Bi4Cr3Sr3Se6O24 in P1, No. 1, at 300 K | ML-r²SCAN | percentage contribution of tunneling to thermal conductivity: 37.0
B6N in R-3m, No. 166, at 300 K | ML-r²SCAN | percentage contribution of tunneling to thermal conductivity: 0.0
Sr4C2HI in R-3m, No. 166, at 300 K | ML-r²SCAN | percentage contribution of tunneling to thermal conductivity: 6.8
Ge4SeS5 in C2/m, No. 12, at 300 K | ML-r²SCAN+rVV10 | percentage contribution of tunneling to thermal conductivity: 10.9
potassium metathiosilicate (K2SiS3) in C2/m, No. 12, at 300 K | ML-r²SCAN+rVV10 | percentage contribution of tunneling to thermal conductivity: 23.1
PdGa2O5 in Cmcm, No. 63, at 300 K | ML-r²SCAN | percentage contribution of tunneling to thermal conductivity: 6.1
Cd2Ca2As2O in C2/m, No. 12, at 300 K | ML-r²SCAN | percentage contribution of tunneling to thermal conductivity: 13.8
AlGaZnTeSe3 in P1, No. 1, at 300 K | ML-r²SCAN+rVV10 | percentage contribution of tunneling to thermal conductivity: 0.6